# Machine-learning estimates for possibly hypothetical materials (not first-principles results)

- KSc(SeO4)2 in C2/m, at 300 K: ML-r2SCAN meta-GGA isotopically pure lattice thermal conductivity 1.17 W/(m K)
- F2FeO8Sb2V in P-1, absolute temperature 300 K: ML-r²SCAN+U isotopically pure lattice thermal conductivity 5.7 W/(m K)
- PtS2 in C2/c, absolute temperature 300 K: ML-r2SCAN meta-GGA isotopically pure lattice thermal conductivity 48 W/(m K)
- Li2S12W5 in P2, absolute temperature 300 K: ML-r²SCAN+rVV10 isotopically pure lattice thermal conductivity 12.6 W/(m K)